Machine-learned estimates follow: all values approximate what the named method would give, and none is a calculation or measurement. Some random noise has been added.

This section concerns interstitial Mo at the Pt/Si(110) interface (remark: an idealized interface), whose bulk-to-interface transfer energy (dopant energy at the best interface site minus that in the semiconductor) in ML-estimated DFT-r2SCAN is -2.11 eV.
Based on ML-estimated DFT-r2SCAN, the interface segregation energy (referenced to the dopant inside the semiconductor, negative if the best interface site attracts it) for P at a site normally held by Si at the buried interface of V5Si3 (relaxed from COD 1539602)-covered SiGe(110) (remark: an idealized interface) is estimated at -1.49 eV.
The ML-estimated DFT-r2SCAN solute segregation energy (energy with the dopant at its preferred interface site less that with it in the semiconductor) for PtGe2 on Ge(111) with one Mg atom in place of a host Ge atom at the interface (remark: an idealized interface) is -2.0 eV.
ML-estimated DFT-r2SCAN interfacial segregation energy for the Be (hcp)/Si(110) interface with substitutional Sn (remark: an idealized interface): about -0.3 eV.
In the ML-estimated DFT-r2SCAN description of a-Ta0.6Si0.4O2.3 on Si(001) with an interstitial Zn atom at the interface (remark: an idealized interface; a learned potential made the glass), the best-site segregation energy is about -1.0 eV.
ML-estimated DFT-r2SCAN segregation energy (best interface site versus semiconductor bulk, negative values favour pile-up) for C at an interstitial site at the boundary between Si(111) and a film of HfIr3 (remark: an idealized interface): -1.7 eV.
ML-estimated DFT-r2SCAN | substitutional C at the Si3Ge(001) face beneath a layer of a-HfO2 (remark: an idealized interface; a learned potential made the glass) | best-site segregation energy | -1.88 eV
Going by ML-estimated DFT-r2SCAN, the solute segregation energy (energy with the dopant at its preferred interface site less that with it in the semiconductor) for interstitial C at the interface between Ir2Si and Si(110) (remark: an idealized interface) should be -3.14 eV.
Note on W at an interstitial site at the buried interface of ScRh-covered Si(001) (remark: an idealized interface): dopant segregation energy (positive if the dopant prefers the semiconductor interior to every interface site) with ML-estimated DFT-r2SCAN is -1.7 eV.
